Task: estimate the ML-r²SCAN result for Ga4RuCo2Y in R-3m.
Answer: magnitude of the spin polarisation P at the Fermi energy 0 %

Q: What does ML-r²SCAN give for Mo5Zn4Al24Sr2 in P1?
A: The magnitude of the spin polarisation P at the Fermi energy is 2 %.